# Machine-learning estimates for known or invented materials (not simulated directly)

monoclinic La5PdPt4 [C2/m, #12] | ML-DFT-r2SCAN | A^U 0.6
rhombohedral Sr3MnTiS6 [R-3c, #167] | ML-r²SCAN+rVV10 and HSE06 | ν of the strongest IR band 170 cm^-1
orthorhombic PrCuCo [Pnma, #62] | ML-DFT-r2SCAN | density of states at the Fermi energy 0.56 per eV per atom
rhombohedral BaAl2O(InO3)2 [R32, #155] | ML-DFT-r2SCAN | effective mass of holes in the a–b plane 8 m0
GaAs0.8125P0.1875/AlAs0.25P0.75 on GaAs(001) | ML-HSE06 with spin–orbit coupling | predicted band gap of the second layer 1.9 eV
orthorhombic BaBe3O4 [Cmmm, #65] | ML-DFT-r2SCAN | predicted minimum vertical gap between the valence and conduction bands 4.5 eV
orthorhombic Zr6NbCu5 [Cmmm, #65] | ML-DFT-r2SCAN | root-mean-square Fermi velocity 2.8 ×10⁵ m/s
monoclinic LiCa3IrO6 [C2/c, #15] | ML-DFT-r2SCAN | bandgap calculated with spin–orbit coupling (SOC) 0.2 eV